Neural-network predictions for possibly hypothetical materials.

[ML-r²SCAN] NdAlO₃ in P1̄, at 300 K: lattice thermal conductivity in 100 nm grains = 2.53 W/(m K)
[ML-r2SCAN+U] BaV₂O₆ in C2/m, at 300 K: lattice thermal conductivity in 100 nm grains = 1.78 W/(m K)
[ML-r2SCAN+rVV10] Ag2MgSnTe4 in I-42m, at 300 K: lattice thermal conductivity in 100 nm grains = 0.69 W/(m K)
[ML-r2SCAN+U] NiV₂O₆ in C2/c, at 300 K: lattice thermal conductivity in 100 nm grains = 2.71 W/(m K)
[ML-r²SCAN] CaMgSi in P4₂/m, at 300 K: lattice thermal conductivity in 100 nm grains = 3.33 W/(m K)
[ML-r2SCAN+rVV10] AmBiOS₂ in P4/nmm, at 300 K: lattice thermal conductivity in 100 nm grains = 2.80 W/(m K)
[ML-r²SCAN] Ba₂₀H₅Br₃N₁₀Cl₂ in R3̄m, at 300 K: lattice thermal conductivity in 100 nm grains = 0.89 W/(m K)
[ML-r2SCAN+rVV10] ZnGaAlTe₃Se in P1, at 300 K: lattice thermal conductivity in 100 nm grains = 3.32 W/(m K)
[ML-r²SCAN] NaVO₃ in P1̄, at 300 K: lattice thermal conductivity in 100 nm grains = 1.44 W/(m K)
[ML-r2SCAN+U] CaTeO3 in P21/c, at 300 K: lattice thermal conductivity in 100 nm grains = 1.56 W/(m K)
[ML-r²SCAN] CuRhSiS₄ in Imma, at 300 K: lattice thermal conductivity in 100 nm grains = 6.4 W/(m K)
[ML-r2SCAN+U] MgMn₂In₄PdO₁₂ in P3m1, at 300 K: lattice thermal conductivity in 100 nm grains = 4.20 W/(m K)
[ML-r²SCAN] SnAlCl₄ in P4̄2c, at 300 K: lattice thermal conductivity in 100 nm grains = 0.421 W/(m K)
[ML-r2SCAN+rVV10] AsPS₄ in P1̄, at 300 K: lattice thermal conductivity in 100 nm grains = 1.02 W/(m K)
[ML-r²SCAN] BiY₇O₁₂ in I2₁2₁2₁, at 300 K: lattice thermal conductivity in 100 nm grains = 2.76 W/(m K)
[ML-r²SCAN] AgZnInS3 in Cm, at 300 K: lattice thermal conductivity in 100 nm grains = 1.40 W/(m K)
[ML-r²SCAN] Ba₄Cu₇Te₇AuCl₇O₂₂ in P2₁, at 300 K: lattice thermal conductivity in 100 nm grains = 0.79 W/(m K)
[ML-r²SCAN] Sc₂(HPO₃)₃ in P6₃/m, at 300 K: lattice thermal conductivity in 100 nm grains = 1.22 W/(m K)
[ML-r2SCAN+U] Bi₂BCrO₆ in R3, at 300 K: lattice thermal conductivity in 100 nm grains = 2.27 W/(m K)
[ML-r²SCAN] huntite (CaMg₃(CO₃)₄), at 300 K: lattice thermal conductivity in 100 nm grains = 3.38 W/(m K)
[ML-r²SCAN] SrHf₃RuCl₁₂F₆ in P3m1, at 300 K: lattice thermal conductivity in 100 nm grains = 0.59 W/(m K)
[ML-r²SCAN] Ca2Hf7O16 in R-3, at 300 K: lattice thermal conductivity in 100 nm grains = 3.14 W/(m K)
[ML-r2SCAN+U] AgSrV₂O₇ in C2, at 300 K: lattice thermal conductivity in 100 nm grains = 1.30 W/(m K)
[ML-r2SCAN+rVV10] SrAl₂AuSO₈ in C2/m, at 300 K: lattice thermal conductivity in 100 nm grains = 3.57 W/(m K)